A fitted model's guesses for possibly hypothetical materials (not first-principles results)

With ML-r2SCAN meta-GGA, we obtain for a (111)-oriented surface of Pd3Mn2Li in #10 a vacuum work function of 4.12 eV.
With ML-r²SCAN+rVV10 with HSE06 band edges, we obtain for Cs2ZrCl6(111)/BaCeO3(010) a barrier height for holes going from Cs2ZrCl6 to BaCeO3 of -2.70 eV.
Calculations on Ho2TeSe2 in #70 with ML-r²SCAN+rVV10 yield an effective hole mass of 0.53 m₀.
With ML-r2SCAN meta-GGA, we obtain for Au solute in Al at 900 K a free energy of solute segregation to grain boundaries of -0.43 eV.
With ML-r2SCAN meta-GGA, we obtain for Bi2Ge2O7 in #12 (temperature: 300) a lattice contribution to the thermal conductivity at 300 K (directional average, single isotope per element, r2SCAN + BTE) of 1.78 W/(m K).
With ML-r²SCAN+rVV10, we obtain for CdMgGe2As4 in #82 a lattice contribution to the thermal conductivity at 300 K (directional average, single isotope per element, r2SCAN + BTE) of 8.6 W/(m K).
Calculations on CoLi3O4 in #12 with ML-r2SCAN meta-GGA yield a me* of 4.7 m₀.
With ML-HSE06+SOC, we obtain for Al0.6875Ga0.3125P0.625Sb0.375/GaP0.1875As0.8125, (001) orientation, at the in-plane lattice constant of GaP (remark: this method failed a lab check) a barrier height for electrons going from Al0.6875Ga0.3125P0.625Sb0.375 to GaAs0.8125P0.1875 of 0.52 eV.